These calculated values have been blurred a little, so none is exact.

The short answer is that the approximate HSE energy to transfer the dopant from the GaN interior to the interface for Se in place of N at the interface of In0.25Ga0.75N on GaN(0001) (2.85×10¹⁴ per cm²) is -0.46 eV.
Next is diffusion of As-site P via As vacancies in ordered zinc blende InGaAs<sub>2</sub> (q = +1), where approximate r²SCAN puts the upper-bound migration barrier for 3D percolation at about 2.70 eV.
Result for Zn replacing Ge or Si at the interface between Ge and the Si(001) substrate (at a coverage of 1.69 × 10¹⁴ atoms cm⁻²), approximate r²SCAN level, partitioning energy (bulk Ge minus bulk Si): about -0.91 eV.
The approximate r²SCAN+rVV10 with HSE06 band edges VBM of the film relative to the substrate for P-3m1 Ge<sub>2</sub>Sb<sub>2</sub>Te<sub>5</sub>(0001)/P-3m1 CaCd<sub>2</sub>As<sub>2</sub>(0001) is -0.45 eV.
This section concerns a Sr–W defect pair (Sr<sub>Hf</sub>–W<sub>Hf</sub>) in monoclinic HfZrO<sub>4</sub> (hafnium zirconate) (Pc, ordered alloy phase), whose metastable charge-state transition level (+/0) under the CBM in approximate HSE is about 4.2 eV.
Next is a Σ9(114) grain boundary in Co, second form, with H in hole 1, where approximate r²SCAN puts the GB segregation energy E<sub>seg</sub> per defect at about -0.55 eV.
For reference, the approximate r²SCAN E<sub>seg</sub> (from bulk Ge) for C in place of Ge at the interface of GaAs on Ge(001) (1.55×10¹⁴ per cm²) is -0.35 eV.
In approximate dielectric-dependent hybrid+SOC, the CBM of the second layer relative to the first layer associated with the PbHfO<sub>3</sub>–BiInO<sub>3</sub> heterointerface (substrate: BaSnO<sub>3</sub>(001)) (remark: this method failed a lab check: barrier for electrons) is about 0.03 eV.
Checked the approximate r²SCAN minimum segregation energy for Te in the Cu matrix (T = 800 K) and got -1.41 eV.
For a system consisting of a F–Ge defect pair (F<sub>O</sub>–Ge<sub>Al</sub>) in alpha-aluminium oxide (R-3c) (remark: some electrons of F_O–Ge_Al(-3) may be the host's own), the approximate HSE metastable charge-state transition level (2-/3-) under the CBM is 1.18 eV.
Within the approximate HSE approximation, the complex binding energy for neutral pair from neutral constituents (energy released on pairing) for an Au–Mn defect pair (Au<sub>Si</sub>–Mn<sub>i</sub>) in diamond cubic elemental silicon takes the value 1.83 eV.
[approximate r²SCAN] The minimum energy found with respect to the nearest pair for charge 0 and defect–defect distance 4.03 Å for a C–vacancy defect pair (C<sub>O</sub>–v<sub>O</sub>) in baddeleyite-type hafnium dioxide is about 0.59 eV.
For reference, the approximate r²SCAN+rVV10 W<sub>ad</sub> (unrelaxed) for single-layer PtSe<sub>2</sub>/Ni(100) is 2.07 J/m2.
